Approximate values: calculated results with some random noise added.

Turning to P for Si in plane 2 (site 2, with 1 Ti and 4 Si as neighbours) at a contact of amorphous Ti0.50Si0.50 on Si, sample 26, the approximate r2SCAN (VASP, unrelaxed) ΔE$_{seg}$ (bulk reference) amounts to about 0.08 eV.
At the approximate r2SCAN (Ansatz, on VASP's structure, spin orbit: False) level, the ΔE$_{seg}$ (bulk reference) for In substituting for Si in plane 4 (site 1, 4 Si neighbors) at the a-Ti$_{0.33}$Si$_{0.67}$/Si interface, sample 2 is -0.4 eV.
For Al for Si in plane 2 (site 4, with 1 Ti and 4 Si as neighbours) at a contact of amorphous Ti0.50Si0.50 on Si, sample 4, the ΔE$_{seg}$ (bulk reference) expected from approximate r2SCAN (VASP, relaxed, force limit: 0.01) is -1.02 eV.
Result for Sn for Ge in plane 5 (site 8, with 1 Ge and 3 Si as neighbours) at a contact of amorphous Ti0.50(Si,Ge)0.50 on Si0.5Ge0.5, wide sample 2, approximate HSE06 with spin–orbit coupling level, ΔE$_{seg}$ (bulk reference): about 0.15 eV.
For a system consisting of Sn substituting for Si in plane 3 (site 1, 4 Si neighbors) at the a-Ti$_{0.50}$Si$_{0.50}$/Si interface, sample 7, the approximate r2SCAN (VASP, unrelaxed, k points: 4, spin orbit: False) ΔE$_{seg}$ (bulk reference) is 0.24 eV.
Density functional theory with approximate r2SCAN (VASP, relaxed) puts the ΔE$_{seg}$ (bulk reference) for substitutional S on Ge site 7 of plane 3, with 2 Ge and 2 Si nearest neighbors, in wide sample 1 of an amorphous Ti$_{0.50}$(Si,Ge)0.50 contact to Si$_{0.5}$Ge$_{0.5}$ at -1.7 eV.
If approximate r2SCAN (VASP, relaxed) is used for the Se-on-Si substitution with 7 Ti and 2 Si neighbours in the film of the a-Ti$_{0.50}$Si$_{0.50}$-on-Si contact (site 8, sample 11), the resulting ΔE$_{seg}$ (bulk reference) is -1.1 eV.
Here the ΔE$_{seg}$ (bulk reference) for Sb substituting for Si in plane 4 (site 4, 4 Si neighbors) at the a-Ti$_{0.50}$Si$_{0.50}$/Si interface, sample 1 is given by approximate r2SCAN (VASP, relaxed) as -0.22 eV.
For the ΔE$_{seg}$ (bulk reference) for Sb substituting for Si in plane 2 (site 4, 4 Si neighbors) at the a-Mo$_{0.33}$Si$_{0.67}$/Si interface, sample 2, the approximate r2SCAN (Ansatz, on VASP's structure, spin orbit: False) value is about -0.75 eV.
The predicted ΔE$_{seg}$ (bulk reference) for the P-on-Si substitution with 7 Ti and 1 Si neighbours in the film of the a-Ti$_{0.50}$Si$_{0.50}$-on-Si contact (site 8, sample 1), using approximate HSE06 with spin–orbit coupling, is about -2.00 eV.
Question: For As substituting for Si in plane 1 (site 1, 4 Si neighbors) at the a-Y$_{0.33}$Si$_{0.67}$/Si interface, sample 4, what is the ΔE$_{seg}$ (bulk reference) in approximate r2SCAN (VASP, relaxed)? Answer: -0.3 eV.
Turning to Sb_Si in the film at the a-Ti$_{0.50}$(Si,Ge)0.50/Si$_{0.5}$Ge$_{0.5}$ interface (sample 22, site 2, neighbors: 5 Ti, 2 Ge, 1 Si), the approximate r2SCAN (VASP, relaxed, spin orbit: False) ΔE$_{seg}$ (bulk reference) amounts to -0.90 eV.
Approximate r2SCAN (VASP, relaxed, spin orbit: False) ΔE$_{seg}$ (bulk reference) for Sb replacing Si at site 5, coordinated by 7 Ti and 1 Ge, in the amorphous layer of an a-Ti$_{0.50}$(Si,Ge)0.50/Si$_{0.5}$Ge$_{0.5}$ contact (sample 21): about -1.24 eV.
